Estimated by a model fitted to DFT

Formula; Theory; Remark; Result
hexagonal NbN (10-12)/tetragonal CoPt (100) interface; estimated r2SCAN+rVV10; -; work of interfacial separation 4.33 J/m²
hexagonal ThNi2 (10-10)/cubic PbTiO3 (100) interface; estimated r2SCAN+rVV10; this method failed a lab check: work of separation; work of interfacial separation 3.45 J/m²
tetragonal Ta2Si (101)/cubic ScPt3 (100) interface; estimated r2SCAN+rVV10; -; work of interfacial separation 4.73 J/m²
P63/mmc AuSn(10-11) on Fm-3m HfN(100); estimated r2SCAN+rVV10; -; work of interfacial separation 1.97 J/m²
tetragonal BaTe2 (112)/tetragonal Ca4Sb2O (001) interface; estimated r2SCAN+rVV10; -; work of interfacial separation 0.47 J/m²
Zr (0001)/andalusite-type Al2SiO5 (001); estimated r2SCAN+rVV10; this method failed a lab check: a work of adhesion's change between two substrates; work of separation (WoS) 2.02 J/m²
tetragonal W2B (001)/trigonal CaMg2Sb2 (0001) interface; estimated r2SCAN+rVV10; this method failed a lab check: work of separation; work of interfacial separation 2.08 J/m²
cubic ZrMo2 (100)/hexagonal BN (0001) interface; estimated r2SCAN+rVV10; this method failed a lab check: work of separation; work of interfacial separation 0.8 J/m²
tetragonal Mo2B (001)/cubic TlCl (110) interface; estimated r2SCAN+rVV10; this method failed a lab check: work of separation; work of interfacial separation 1.39 J/m²
Pm-3m SmRh(100) on Pnma Cr3C2(001); estimated r2SCAN+rVV10; -; work of interfacial separation 4.33 J/m²
P-6m2 WC(11-20) on P6/mmm CoSn(20-21); estimated r2SCAN+rVV10; -; work of interfacial separation 3.44 J/m²
orthorhombic FeAl3Si2 (001)/rhombohedral Ti8C5 (01-12) interface; estimated r2SCAN+rVV10; -; work of interfacial separation 3.57 J/m²